A fitted model's guesses for real and hypothetical materials.

crystal, method, ρ_mass [g/cc]
amorphous Mg56As34Al10 oxide, an ML model of a learned potential, 3.40
amorphous Si52Cu43Sc5 oxynitride with 40% N, an ML model of a learned potential, 3.29